ML-r²SCAN predicts that the (01-13) surface of Hf2Cr2Cu2Si5 in P3 has a work function φ of 4.41 eV.

ML-r²SCAN+rVV10 predicts that non-crystalline (HfO2)0.75(Nb2O5)0.25 (remark: a learned potential made the glass) has an energy of formation from the elements of -3.36 eV/atom.

ML-HSE gives NaIn(BF4)2 in P-3 a clamped-ion dielectric permittivity ε(∞) of 2.06.

ML-r²SCAN with HSE06's shift predicts that non-crystalline (Al2O3)0.374(TiO2)0.288(ZrO2)0.273(Bi2O3)0.065 (remark: a learned potential made the glass; this method failed a lab check) has an estimated Tauc gap of 4.25 eV.

ML-r²SCAN gives non-crystalline (ZrO2)0.634(La2O3)0.22(SiO2)0.146 (remark: a learned potential made the glass) a static dielectric constant of 21.8.

ML-r²SCAN+rVV10 with HSE06 band edges gives a NaErS2 (0001) (R-3m)/SrTiO3 (110) (Pm-3m) junction, fit 4 (remark: 4f levels left out) a barrier height for holes going from NaErS2 to SrTiO3 of 2.40 eV.

ML-HSE06 with spin–orbit coupling gives ZnSe/Si0.40625Ge0.5Sn0.09375 on GaAs(001) (remark: this method failed a lab check) a barrier height for electrons going from ZnSe to Si0.40625Ge0.5Sn0.09375 of -0.09 eV.

an ML model of a dielectric-dependent hybrid with spin–orbit coupling predicts that the junction between Y0.5La0.5GaO3 and Pb0.5Sr0.5TiO3 on a (001) KTaO3 substrate (remark: this method failed a lab check) has a barrier height for electrons going from La0.5Y0.5GaO3 to Sr0.5Pb0.5TiO3 of -1.99 eV.